Estimated by a model fitted to DFT

| compound | space group | case | method | remark | result |
|---|---|---|---|---|---|
| monoclinic HfO₂ | P2₁/c, no. 14 | beryllium substitutional on hafnium paired with a silicon substitutional on hafnium (BeHf–SiHf) | estimated HSE06 | shallow levels aren't counted | transition level above valence band (+2/+1) 0.4 eV |
| GaN | - | gallium-site vacancy paired with sodium in an interstitial position (V_Ga–Naᵢ) | ML-predicted HSE06 | shallow levels aren't counted | transition level above valence band (+1/0) 0.71 eV |
| monoclinic ZrO2 | P21/c | Ca on Zr's site next to interstitial C | estimated HSE06 | shallow levels aren't counted | transition level above valence band (-1/-2) 3.57 eV |
| zinc-blende ZnS | F-43m | Ag on Zn's site next to interstitial vanadium (V, which isn't a vacancy) | ML-predicted HSE06 | shallow levels aren't counted | transition level above valence band (0/-1) 3.3 eV |
| 4H-SiC | P6₃mc, no. 186 | boron substitutional on silicon paired with an antimony substitutional on carbon (BSi–SbC) | estimated HSE06 | shallow levels aren't counted | transition level above valence band (+1/0) 0.67 eV |
| quartz-type GeO₂ | - | titanium substitutional on germanium paired with an yttrium substitutional on germanium (TiGe–YGe) | surrogate HSE06 | shallow levels aren't counted | transition level above valence band (+2/+1) 0.41 eV |
| θ-Al2O3 | C2/m | vacancy of Al next to interstitial Cu | ML-predicted HSE06 | shallow levels aren't counted | transition level above valence band (-1/-2) 3.1 eV |
| ZnO | - | beryllium substitutional on zinc paired with a carbon substitutional on oxygen (BeZn–CO) | surrogate HSE06 | shallow levels aren't counted | transition level above valence band (+5/+4) 0.06 eV |
| GaP | - | fluorine substitutional on phosphorus paired with fluorine in an interstitial position (F_P–Fᵢ) | surrogate HSE06 | shallow levels aren't counted | transition level above valence band (+1/-1) 1.69 eV |
| β-Si₃N₄ | - | sodium substitutional on silicon paired with a niobium substitutional on silicon (NaSi–NbSi) | ML-predicted HSE06 | shallow levels aren't counted | transition level above valence band (-3/-4) 5.7 eV |
| alpha-quartz SiO2 | P3221 | N on O's site next to a vacancy of Si | ML-HSE06 | shallow levels aren't counted | transition level above valence band (0/-1) 3.77 eV |
| InGaZnO4 | P2/m | Mg on Zn's site next to interstitial vanadium (V, which isn't a vacancy), an ordered alloy | surrogate HSE06 | shallow levels aren't counted | transition level above valence band (+2/+1) 2.47 eV |